These calculated values have been blurred a little, so none is exact.

We consider interstitial O (O_i) diffusion in B1 N1 (#194, hexagonal, net charge 0), for which the approximate r²SCAN migration barrier in the (0 0 1) plane is 0.73 eV.
In this work, the solute segregation energy ΔE_seg referenced to a bulk-like site in Si for substitutional Be on Ge or Si sites at the Ge/Si(001) interface (incorporated dose: 1.69x10^14 at/cm2) at the approximate HSE06 level is about -1.14 eV.
For reference, the approximate r²SCAN migration barrier in all three dimensions for vacancy-mediated vanadium diffusion on the Ag sublattice in Ag (#225, fcc) is 0.54 eV.
The approximate HSE06 binding energy (P_Si[+] + Zn_Si[−] -> (P_Si-Zn_Si)[0], energy released on pairing) for a substitutional P impurity next to a substitutional Zn impurity in diamond cubic Si is 1.0 eV.
In the approximate HSE06 description of S substituting for O next to Sr substituting for Hf in monoclinic HfO2, the metastable transition level ε(0/−) measured down from the CBM is about 2.5 eV.
Our approximate HSE06 estimate of the binding energy (neutral defects, energy released on pairing) for C substituting for P next to the P vacancy in zinc blende InP (#216) is about 1.55 eV.
We report the approximate r²SCAN activation barrier for 3D migration (upper bound) for Ga migration by the interstitial mechanism in GeO2 (P42/mnm, rutile, charge +3) as 2.3 eV.
